Estimates, from a fitted model

ML-estimated band gap [eV]
Ba0.5Pb0.5Se0.937S0.059 (Fm-3m) 1.43
Rb2Sn0.99Te0.01Br6 2.81
CdNaSb (P63mc, No. 186) 0.54
Ga1.81Cu0.19S2.6 2.54
Rb3AgTe1.7Cl0.3 2.57
Ag2BAlS4 3.41
PtK2Ge3Se8 1.74
NaRbO 3.07
Ca0.9Sr0.1F2 11.07
Ga1.59Sb0.41Se0.15 0.80
Sn2Sb2Te2Se3 (R-3m, No. 166) 0.61
Zr2Cd3Cs2S8 2.70
Ca0.92Pb0.08O 5.05
K2InIO5 3.71
ZnLi2SiSe4 3.08
BaCaSeO 3.55